{"compound": "NiClBr", "space_group": "#186", "method": "ML-r²SCAN+U+rVV10 shifted to the HSE06 gap", "Δn(λ → ∞)": 0.069}
{"compound": "InCuTe4RhAu", "space_group": "#123", "method": "ML-r2SCAN", "interband contribution to ε_2 at 1.25 eV": 22.2}
{"compound": "Ba4Pt3Sb", "space_group": "I4/mmm", "method": "ML-r2SCAN", "reflectance at the dip minimum [%]": 33.6}
{"compound": "Y9Sc2CuP5S7", "space_group": "#194", "method": "ML-r2SCAN", "atomic volume [Å3/atom]": 21.0}
{"compound": "Ca3YB24", "space_group": "#65", "method": "ML-r2SCAN", "ε″(633 nm)": 0.4}
{"compound": "Mg2AlTiSi2O9F", "space_group": "P1", "method": "ML-r2SCAN", "maximum thickness-mode electromechanical coupling coefficient k_t² [%]": 0.69}
{"compound": "La2InSi4Pd6Ru", "space_group": "#164", "method": "ML-r2SCAN", "interband contribution to ε_2 at 2 eV": 14.5}
{"compound": "Sr2TaAl3CS7", "space_group": "#215", "method": "ML-r²SCAN+rVV10", "predicted bandgap volume deformation potential α_V [eV]": 0.88}